Estimates, from a fitted model

# ML-estimated atomic volume [Å³]; ML-estimated Debye temperature [K]; ML-estimated formation enthalpy [eV/atom]
BaO4Te4, 22 208 -1.4
KP2BPbO8, 13.1 370 -2.4
Ba2CaSc2PF9, 16.1 376 -3.9
Ga6Na3IO10, 15.4 353 -2.1
La2SrBaO5, 17.6 346 -3.4
V13MgO18, 10.1 592 -2.5
Sn2Ag2Y, 23 218 -0.39
Yb3ReO7, 12.5 381 -3.1
PdGa8, 17.3 284 -0.24
TeH2I2C6N2, 17.9 172 0.29
CaYLiSr2Te5, 32 208 -1.7
Eu2Mn6Cu3O18, 10.1 508 -2.0
Cu2PrBr, 22 209 -0.75
KLaMo2O8, 14.9 314 -2.6
O8PSe2Sm, 13.8 340 -2.1
Nb2SnO7 (C2/c), 12.0 478 -2.6
KAsH3O4F, 12.3 322 -1.6
NaCsCl2, 31 196 -2.2
Mo6CuSe7, 20 219 -0.52
IrGeO4, 10.2 504 -1.3
MgCs2O2, 22 211 -2.0
Sr0.24Ca3.76GdB3O10, 12.6 492 -3.3
Cs2B2Sb2O7 (P321, No. 150), 17.6 228 -2.1
CuY2Se2O12, 13.8 370 -1.9
W4Ba11O24, 16.5 266 -2.9
LaSBr, 28 224 -2.5
GeCd2S4, 23 236 -0.67
InNa2H2Cl5O, 21 204 -1.5
CoAl3, 14.3 551 -0.40
Nd4Mg3Zn10Ga2Pd, 19.4 303 -0.47
W3K2C2S10, 23 181 -0.58
RbP5S, 25 214 -0.40